Estimates from a network trained on simulations for known or invented materials.

Calculations on Ba3SrSn2S6 (P-3m1) with ML-r2SCAN meta-GGA yield an electron effective mass m* of 0.45 mₑ.
With ML-r2SCAN+rVV10 with HSE06 band edges, we obtain for the ThOSe(001) [P4/nmm]/Ge(100) [Fd-3m] heterointerface a valence band lineup (ThOSe measured from Ge) of -1.47 eV.
Calculations on Fdd2 PtF4(010) on P42/mnm MgH2(100), fit 3 with ML-r2SCAN+rVV10 with HSE06 band edges yield a valence band lineup (PtF4 measured from MgH2) of 0.01 eV.
Calculations on Al5Si4Mn4N5 (Cmc21) with ML-HSE06 hybrid DFT yield an estimated band-gap energy of 0.00 eV.
With ML-r2SCAN+U+rVV10, we obtain for a (010)-oriented surface of BaSb2Se2O4F12 (P-1, No. 2) (from the bulk band edges) an ionization energy of 9.02 eV.
With ML-r2SCAN meta-GGA, we obtain for Au2Ga (Cmcm, No. 63) a resistivity ρ at 300 K of 16.1 uOhm cm.
With ML-HSE06 hybrid DFT, we obtain for vanadium on the Mg site in Mg2TeO (I-42d, No. 122) (remark: further charges may be stable) a charge-state transition level (−1/0) referenced to the VBM of 3.07 eV.
Calculations on ordered MgSi0.125Ge0.875N2 (I-42d, No. 122) (temp. 300 K) with ML-r2SCAN meta-GGA yield a monoisotopic lattice thermal conductivity of 52 W/m·K.